A fitted model's guesses for known or invented materials (not first-principles results):

* amorphous Sb16Ge18Y66: ML-r2SCAN+rVV10 (remark: a learned potential made the glass) Young's modulus (Y) 62 GPa
* Hf2GeO6 in P212121: ML-r2SCAN+U mean linear CTE at room temperature 5.1 10⁻⁶/K
* Bi2K4O5 in P-1: ML-r2SCAN electronic dielectric permittivity εel (r2SCAN meta-GGA) 3.29
* junction between SrTiO3 and NaTaO3 on a (001) PbTiO3 substrate: an ML model of a dielectric-dependent hybrid with spin–orbit coupling (remark: this method failed a lab check) valence-band edge of SrTiO3 above that of NaTaO3 0.52 eV
* ordered Hg0.25Cd0.75Te in P-43m, cadmium diffusion via vacancies, ion charge: 2, path: the easiest: ML-HSE06 on a learned potential's paths migration barrier Em 1.08 eV
* ilmenite-structured ZnTiO3(10−14)/Sn(100) interface: ML-r2SCAN+rVV10 (remark: this method failed a lab check) separation work 0.54 J m⁻²
* Cr(110) on V-ended V2AlC(0001) (211 MAX structure): ML-r2SCAN+rVV10 (remark: this method failed a lab check) separation work 4.92 J m⁻²
* In2SrSe4 in Fddd, Mn_{In}: ML-HSE06 (remark: further charges may be stable) ε(0/-) − Ev 0.65 eV
* Mo(100)–phosphorene monolayer interface: ML-r2SCAN+rVV10 with HSE06 band edges (remark: this method failed a lab check) Ec − EF at the interface 0.83 eV
* AgMg3Te2Cl3F10 in I4: ML-r2SCAN+rVV10 predicted E_gap 2.20 eV
* Y2Si4GeN6 in P21/c, (10-2)-oriented surface, from the bulk band edges: ML-r2SCAN VBM depth below vacuum 4.45 eV
* CdCaRb2As2 in P-4m2, neutral V_{Ca}, at the Ca-rich extreme: ML-r2SCAN+rVV10 E_form 4.17 eV
* I-42d CuAlS2(101) covered by Pmn21 Cu2ZnSiS4(110): ML-r2SCAN+rVV10 with HSE06 band edges valence-band edge of Cu2ZnSiS4 above that of CuAlS2 0.16 eV
* C22H24N2O6S in P1, (001) surface, from the bulk band edges: ML-r2SCAN+rVV10 VBM depth below vacuum 5.35 eV
* Fe9Zr2Cd in R-3m: ML-r2SCAN G 71 GPa
* amorphous In47W27Zn22Sn4 oxide: ML-r2SCAN+rVV10 (remark: a learned potential made the glass) Young's modulus (Y) 82 GPa